ML-r2SCAN+rVV10 with HSE06 band edges gives monolayer phosphorene on AuAl2(111) (remark: this method failed a lab check) an electron barrier of 0.42 eV.